Machine-learning estimates, not calculations

P63/mmc Ti2InN(0001) on P-31m Ta2N(10-10)
functional: ML-predicted r²SCAN+rVV10
W_sep: 4.51 J m-2

cubic BAs(110) grown on orthorhombic P2O5(100)
functional: ML-predicted r²SCAN+rVV10
W_sep: 0.5 J m-2

fcc Rh(100) grown on tetragonal Ba2CaWO6(001)
functional: ML-predicted r²SCAN+rVV10
remark: this method failed a lab check: work of separation
W_sep: 1.56 J m-2

cubic HfRu(111) grown on orthorhombic ScGe2(010)
functional: ML-predicted r²SCAN+rVV10
W_sep: 4.23 J m-2

antiperovskite Ti3InN(110) grown on cubic PtP2(100)
functional: ML-predicted r²SCAN+rVV10
remark: this method failed a lab check: work of separation
W_sep: 3.9 J m-2

cubic ScB12(110) grown on orthorhombic HfSi2(010)
functional: ML-predicted r²SCAN+rVV10
W_sep: 3.96 J m-2

trigonal CaI2(0001) grown on rhombohedral LaAlO3(01-12)
functional: ML-predicted r²SCAN+rVV10
W_sep: 0.29 J m-2

hexagonal AlB2(0001) grown on monoclinic BiVO4(11-1)
functional: ML-predicted r²SCAN+rVV10
remark: this method failed a lab check: work of separation
W_sep: 1.4 J m-2

CrB-type TaB(001) grown on PbFCl-type BaHCl(101)
functional: ML-predicted r²SCAN+rVV10
remark: this method failed a lab check: work of separation
W_sep: 1.33 J m-2

PbF2(111)–Sb(0001) interface
functional: ML-predicted r²SCAN+rVV10
remark: this method failed a lab check: a work of adhesion's change between two substrates
W_sep: 0.31 J m-2

P-6m2 MoP(10-11) on Fm-3m Co2FeSi(111)
functional: ML-predicted r²SCAN+rVV10
W_sep: 4.48 J m-2

L12 VIr3(100) grown on pyroxene-type BiGaO3(001)
functional: ML-predicted r²SCAN+rVV10
remark: this method failed a lab check: work of separation
W_sep: 2.42 J m-2

tetragonal ZnSiAs2(100) grown on cubic Si(100)
functional: ML-predicted r²SCAN+rVV10
W_sep: 1.61 J m-2

Fm-3m RbI(110) on Fd-3m Y2Ti2O7(110)
functional: ML-predicted r²SCAN+rVV10
W_sep: 0.51 J m-2

hexagonal NbN(10-10) grown on cubic LuRh2(100)
functional: ML-predicted r²SCAN+rVV10
W_sep: 2.76 J m-2

cubic Pd13Te3(111) grown on corundum-type Mg4Nb2O9(0001)
functional: ML-predicted r²SCAN+rVV10
remark: this method failed a lab check: work of separation
W_sep: 1.2 J m-2

trigonal V6C5(0001) grown on cubic ScB12(111)
functional: ML-predicted r²SCAN+rVV10
W_sep: 5.92 J m-2

γ′-Cu3Al(100) grown on orthorhombic SiS2(110)
functional: ML-predicted r²SCAN+rVV10
remark: this method failed a lab check: work of separation
W_sep: 0.27 J m-2

P212121 ZnO2H2(010) on P-3m1 SrMg2Sb2(10-11)
functional: ML-predicted r²SCAN+rVV10
W_sep: 1.1 J m-2

P4/nmm PbClF(001) on P4/nmm BaZrN2(001)
functional: ML-predicted r²SCAN+rVV10
W_sep: 0.58 J m-2

tetragonal VNi3(001) grown on cubic Cu3Au(100)
functional: ML-predicted r²SCAN+rVV10
W_sep: 4.24 J m-2

Cd(0001) on VN(110) (rock salt structure)
functional: ML-predicted r²SCAN+rVV10
remark: this method has passed no lab check, and failed one on pairs that react
W_sep: 1.54 J m-2

fcc Ag(100) grown on tetragonal Ba3In2O6(001)
functional: ML-predicted r²SCAN+rVV10
remark: this method failed a lab check: work of separation
W_sep: 0.8 J m-2

I41md NbP(101) on Pm-3m YPd3(111)
functional: ML-predicted r²SCAN+rVV10
W_sep: 2.9 J m-2